Surrogate-model predictions

At the ML-r²SCAN+rVV10 level, Pm-3m YZn(110) on Fddd Sc2S3(001) (remark: this method failed a lab check: work of separation) shows a work of separation (WoS) of 1.9 J/m^2.

At the ML-r²SCAN+rVV10 level, F-43m CdTe (100) covered by P63/mmc Zn (0001) (remark: this method failed a lab check: work of separation) shows a work of separation (WoS) of 0.6 J/m^2.

At the ML-r²SCAN+rVV10 level, R-3m B6P (0001) covered by Cmcm InVO4 (011) shows a work of separation (WoS) of 2.8 J/m^2.

At the ML-r²SCAN+rVV10 level, P-3m1 Ag2F(10-10) on R-3m PtCoO2(0001) shows a work of separation (WoS) of 2.9 J/m^2.

According to ML-r²SCAN+rVV10, Pnnm Pd2B(101) on Pm-3n Nb3Pt(110) has a work of separation (WoS) of 4.2 J/m^2.

According to ML-r²SCAN+rVV10, Cmcm Sr3Sn2O7(100) on I-4 ZnAl2Te4(100) has a work of separation (WoS) of 0.3 J/m^2.

At the ML-r²SCAN+rVV10 level, I4/mcm Ta5Ge3 (110) covered by Im-3m Mo (110) shows a work of separation (WoS) of 5.1 J/m^2.

At the ML-r²SCAN+rVV10 level, P63/mmc RhTe(10-11) on I41/amd ScVO4(100) (remark: this method failed a lab check: work of separation) shows a work of separation (WoS) of 0.4 J/m^2.